| Formula | Theory | Remark | Electron barrier [eV] |
|---|---|---|---|
| Pt$_{5}$Ga$_{3}$ in contact with β-Ga$_{2}$O$_{3}$ (010) | ML-r2SCAN with HSE06 band edges | this method failed a lab check | 0.8 |